tetragonal Sn2RuNiNb2 (No. 122), antimony-on-tin substitution (Sb_Sn) by ML-r2SCAN with HSE06 band edges (remark: further charges may be stable) -> transition level above valence band (+1/0) 0.57 eV
Cs2SiS3 (P-1), interstitial Si by ML-HSE06 hybrid DFT (remark: further charges may be stable) -> transition level above valence band (+1/0) 1.86 eV
monoclinic In2ZrSiO6 (No. 4), fluorine-on-oxygen substitution (F_O) by ML-HSE06 hybrid DFT (remark: further charges may be stable) -> transition level above valence band (+1/0) 2.53 eV
rhombohedral In6TeO12 (No. 148), missing indium atom (V_In) by ML-r2SCAN with HSE06 band edges (remark: further charges may be stable) -> transition level above valence band (+1/0) 1.58 eV
AgInSeS (Cc), Sr on Ag's site by ML-r2SCAN+rVV10 with HSE06 band edges (remark: further charges may be stable) -> transition level above valence band (+1/0) 1.19 eV
tetragonal erbium orthoniobate (No. 141), interstitial oxygen (O_i) by ML-HSE06 hybrid DFT (remark: further charges may be stable; 4f levels left out) -> transition level above valence band (+1/0) 0.86 eV
rhombohedral Sc4Ba3O9 (No. 166), lanthanum-on-scandium substitution (La_Sc) by ML-r2SCAN with HSE06 band edges (remark: further charges may be stable) -> transition level above valence band (+1/0) 0.67 eV
monoclinic TiHf2S6 (No. 12), vanadium-on-hafnium substitution by ML-r2SCAN+rVV10 with HSE06 band edges (remark: further charges may be stable) -> transition level above valence band (+1/0) 0.39 eV
Ca2Sn (Pnma), N on Sn's site by ML-DD-RSH-CAM (remark: further charges may be stable) -> transition level above valence band (+1/0) 0.15 eV
rhombohedral ordered GeTe0.875Se0.125 (No. 160), antimony-on-germanium substitution (Sb_Ge) by ML-r2SCAN+rVV10 with HSE06 band edges (remark: further charges may be stable) -> transition level above valence band (+1/0) 0.55 eV
KNaTl2O2 (Cm), interstitial O by ML-r2SCAN with HSE06 band edges (remark: further charges may be stable) -> transition level above valence band (+1/0) 0.34 eV
trigonal Li2PtI6O18 (No. 143), magnesium-on-lithium substitution (Mg_Li) by ML-r2SCAN with HSE06 band edges (remark: further charges may be stable) -> transition level above valence band (+1/0) 2.32 eV
trigonal ScAgP2S6 (No. 163), chlorine-on-sulfur substitution (Cl_S) by ML-HSE06 hybrid DFT (remark: further charges may be stable) -> transition level above valence band (+1/0) 1.50 eV
orthorhombic osmium sesquisilicide (No. 60), phosphorus-on-silicon substitution (P_Si) by ML-DD-RSH-CAM (remark: further charges may be stable) -> transition level above valence band (+1/0) 1.35 eV
triclinic Si3TiO8 (No. 2), missing titanium atom (V_Ti) by ML-r2SCAN with HSE06 band edges (remark: further charges may be stable) -> transition level above valence band (+1/0) 1.31 eV
hexagonal indium monoarsenide (No. 186), nitrogen-on-arsenic substitution (N_As) by ML-r2SCAN+rVV10 with HSE06 band edges (remark: further charges may be stable) -> transition level above valence band (+1/0) 0.01 eV
tetragonal Sn2ZnO5 (No. 98), missing zinc atom (V_Zn) by ML-r2SCAN+rVV10 with HSE06 band edges (remark: further charges may be stable) -> transition level above valence band (+1/0) 1.08 eV
monoclinic C13H20O4 (No. 5), missing hydrogen atom (V_H) by ML-HSE06 hybrid DFT (remark: further charges may be stable) -> transition level above valence band (+1/0) 1.11 eV
hexagonal Rb2Si4O9 (No. 187), missing oxygen atom (V_O) by ML-r2SCAN with HSE06 band edges (remark: further charges may be stable) -> transition level above valence band (+1/0) 3.05 eV
monoclinic ZrK2Ge2O7 (No. 15), interstitial oxygen (O_i) by ML-HSE06 hybrid DFT (remark: further charges may be stable) -> transition level above valence band (+1/0) 1.42 eV
CaAl2O4 (Fd-3m), interstitial O by ML-HSE06 hybrid DFT (remark: further charges may be stable) -> transition level above valence band (+1/0) 0.86 eV
tetragonal Al2Zn3Ge3P8 (No. 81), sulfur-on-phosphorus substitution (S_P) by ML-HSE06 hybrid DFT (remark: further charges may be stable) -> transition level above valence band (+1/0) 1.66 eV
cubic ordered InAs0.875P0.125 (No. 216), missing arsenic atom (V_As) by ML-DD-RSH-CAM (remark: further charges may be stable) -> transition level above valence band (+1/0) 0.59 eV
CaMg2Sb2 (P-3m1), Sb vacancy by ML-r2SCAN+rVV10 with HSE06 band edges (remark: further charges may be stable) -> transition level above valence band (+1/0) 1.22 eV